Predictions of a model fitted to DFT for materials that may not exist (not first-principles results).

At the ML-r²SCAN with HSE06 band edges level, interstitial O in triclinic diboron trioxide in P1 (remark: further charges may be stable) shows a transition level above valence band (+1/0) of 1.04 eV.